La7Al6In5Ni3 (space group Cmcm) | ML-r²SCAN | predicted energy band gap 0.0 eV
Ba3LaY7O16 (space group I-4) | ML-r²SCAN | predicted energy band gap 0.7 eV
La6Ti5Fe3GeIr3 (space group R3m) | ML-r²SCAN | predicted energy band gap 0.0 eV
Zr2AuGa2 (space group C2/m) | ML-r²SCAN | predicted energy band gap 0.0 eV